| Compound | Theory | Remark | Interfacial cleavage energy [J/m²] |
|---|---|---|---|
| Cu(111) on top of Y2Si2O7(110) | ML-r2SCAN+rVV10 | this method failed a lab check | 0.9 |
| Au(111) on top of VB(101) | ML-r2SCAN+rVV10 | this method failed a lab check | 2.8 |